{"formula": "Nb4C2SbAs", "sg": "No. 187", "case": "(20-21) face", "xc": "ML-r²SCAN", "work function [eV]": 4.02}
{"formula": "silica (SiO2)", "sg": "No. 72", "case": "copper substitutional on silicon", "xc": "an ML model of the study of a defect (r2SCAN, against HSE06's band edges)", "remark": "further charges may be stable", "defect's formation energy in mid-gap, under the growth that favours it [eV]": 3.12}
{"formula": "hexagonal BaAgSb (10-10) deposited on tetragonal KN3 (100)", "xc": "ML-r2SCAN+rVV10", "remark": "this method failed a lab check", "work of separation [J/m²]": 0.39}
{"formula": "NdYB2N4", "sg": "No. 5", "xc": "ML-r2SCANh", "electronic permittivity": 5.49}
{"formula": "zirconium (Zr)", "sg": "No. 194", "case": "Te in dilute solid solution", "xc": "ML-r²SCAN", "heat of solution from its element [eV]": -1.09}
{"formula": "In0.3125Ga0.6875As0.1875Sb0.8125–GaSb heterointerface, (001) orientation, at the in-plane lattice constant of GaSb", "xc": "ML-HSE06 + SOC", "remark": "this method failed a lab check", "electron barrier from the first layer into the second [eV]": 0.31}
{"formula": "ML SnO on a Rh (111) electrode", "xc": "ML-r2SCAN+rVV10 with HSE06 band edges", "remark": "this method failed a lab check", "electron barrier [eV]": 1.81}
{"formula": "Zr2Ga6Sn7O21", "sg": "No. 49", "xc": "ML-r²SCAN", "electronic permittivity by r2SCAN": 4.76}
{"formula": "glassy silicon yttrium indium oxide (Si0.64Y0.25In0.11O1.82)", "xc": "ML-r²SCAN", "remark": "a learned potential made the glass", "static dielectric constant": 8.1}
{"formula": "Rb3Ge2AsS7", "sg": "No. 147", "xc": "ML-r2SCAN+rVV10", "mean electron effective mass [m_e]": 1.20}
{"formula": "NdY2Al16Pt12", "sg": "No. 221", "xc": "ML-r²SCAN", "formation energy [eV/atom]": -1.12}
{"formula": "Ta2VSe2", "sg": "R3m", "xc": "ML-r²SCAN", "formation energy [eV/atom]": -0.59}